Neural-network predictions for real and hypothetical materials (not first-principles results).

Calculations on a (100)-oriented Al11RhY surface (No. 12) with ML-r²SCAN yield an adsorption energy of O by r2SCAN of -2.10 eV. Calculations on a (10-14)-oriented N2NbZr surface (No. 166) with ML-RPBE yield an adsorption energy of N by RPBE of 0.39 eV. With ML-r²SCAN, we obtain for a (01-12)-oriented MgN2Ru surface (No. 166) an adsorption energy of O by r2SCAN of 0.65 eV. Calculations on a (10-11)-oriented AlFe2Ho surface (No. 194) with ML-BEEF-vdW, on RPBE's structures yield an adsorption energy of H by BEEF-vdW of -0.75 eV. Calculations on a (001)-oriented Al5HfN4 surface (No. 12) with ML-BEEF-vdW, on RPBE's structures yield an adsorption energy of S by BEEF-vdW of -2.11 eV. With ML-r²SCAN, we obtain for the (110) surface of Ca2Pd4Ru9 (I4/m) an adsorption energy of OH by r2SCAN of -1.36 eV. Calculations on a (010)-oriented Cu3Sr2 surface (No. 63) with ML-RPBE yield an adsorption energy of CH3 by RPBE of 0.63 eV. With ML-r²SCAN, we obtain for a (111)-oriented GaGeNb surface (No. 129) an adsorption energy of H by r2SCAN of -0.37 eV. With an ML model of the study of adsorption in HSE06 (starting from r2SCAN's structures), we obtain for the (102) surface of Ca2AlSi3 (Amm2) an adsorption energy of H by HSE06 of -0.54 eV. Calculations on a (111)-oriented Al2Nb surface (No. 12) with an ML model of the study of adsorption in HSE06+D4 (starting from r2SCAN's structures) yield an adsorption energy of O by HSE06+D4 of -1.85 eV. Calculations on a (001)-oriented CuPd2Si3 surface (No. 14) with ML-RPBE yield an adsorption energy of CO by RPBE of -0.32 eV. With ML-r²SCAN, we obtain for a (001)-oriented Bi2CoSc5 surface (No. 55) an adsorption energy of C by r2SCAN of 1.27 eV.